formula & space group & functional & remark & result \\
\hline
C1 In2 Ti2 & R3̄m & ML-r²SCAN & - & energy of formation -0.60 eV per atom \\
SiO₂-B₂O₃-Al₂O₃-TiO₂ glass (15.7 mol% B₂O₃, 15.7 mol% TiO₂ and 15 mol% Al₂O₃, balance SiO₂) & - & ML-r2SCAN+rVV10 & a learned potential made the glass & density 2.42 g/cm³ \\